# ML estimates for possibly hypothetical materials

With ML-r2SCAN+rVV10, we obtain for monolayer PtSe2 on Sc(10-10) an ideal work of separation (unrelaxed) of 5.25 J m⁻².

With ML-r2SCAN+rVV10, we obtain for IrO2(110)/1L-ZrS2 an ideal work of separation (unrelaxed) of 0.37 J m⁻².

Calculations on Cu(100)/1L-SnSe2 with ML-r2SCAN+rVV10 yield an ideal work of separation (unrelaxed) of 3.07 J m⁻².

Calculations on Ti(10-11)/1L-phosphorene with ML-r2SCAN+rVV10 yield an ideal work of separation (unrelaxed) of 6.22 J m⁻².

With ML-r2SCAN+rVV10, we obtain for monolayer WSSe (Se side down) on Tl(10-10) an ideal work of separation (unrelaxed) of 0.37 J m⁻².

With ML-r2SCAN+rVV10, we obtain for monolayer WSe2 on V(110) an ideal work of separation (unrelaxed) of 1.48 J m⁻².

With ML-r2SCAN+rVV10, we obtain for monolayer ZrSe2 on 1T-TaSe2 an ideal work of separation (unrelaxed) of 0.27 J m⁻².

With ML-r2SCAN+rVV10, we obtain for Ca2N/1L-GaTe an ideal work of separation (unrelaxed) of 1.48 J m⁻².

Calculations on graphite/1L-BiOI with ML-r2SCAN+rVV10 yield an ideal work of separation (unrelaxed) of 0.26 J m⁻².

With ML-r2SCAN+rVV10, we obtain for Hf(0001)/1L-HfSe2 an ideal work of separation (unrelaxed) of 1.97 J m⁻².

Calculations on Ga(010)/1L-TiS3 with ML-r2SCAN+rVV10 yield an ideal work of separation (unrelaxed) of 1.04 J m⁻².

Calculations on Re(10-10)/1L-WSi2N4 with ML-r2SCAN+rVV10 yield an ideal work of separation (unrelaxed) of 0.52 J m⁻².